ML-hybrid DFT (HSE06) gives aluminum-site silicon ($\mathrm{Si_{Al}}$) in ordered In$_{0.75}$Al$_{0.25}$Sb (P-43m) (remark: further charges may be stable) a donor ionization energy (0/+1) of 0.01 eV.